Estimates from a network trained on simulations (not calculations).

At the ML-HSE06 level, PtMoO$_4$ in #82 shows an electronic permittivity of 4.28.
At the ML-r2SCAN and PBEsol level, Ba2GeS5 in Cm shows an electronic permittivity of 5.46.